Approximate values from a learned model for known or invented materials (not simulated directly).

## aluminum silicon titanium oxide glass (Si/(Al+Si+Ti) = 0.24, Ti/(Al+Si+Ti) = 0.05)
ML-r²SCAN results
remark: a learned potential made the glass
predicted band gap Eg including band-tail states: 3.3 eV

## non-crystalline Si₀.₁₄As₀.₂₆Se₀.₂₂S₀.₃₈
ML-HSE results
remark: a learned potential made the glass
predicted gap without tail states: 2.7 eV

## non-crystalline Al₀.₇₂La₀.₁₄Y₀.₀₉Si₀.₀₅O₁.₅₂₅
ML-HSE results
remark: a learned potential made the glass
predicted band gap Eg including band-tail states: 5.4 eV

## non-crystalline Al₀.₆₁Sc₀.₂₂Si₀.₁₇O₁.₅₈₅
ML-HSE results
remark: a learned potential made the glass
predicted band gap Eg including band-tail states: 5.5 eV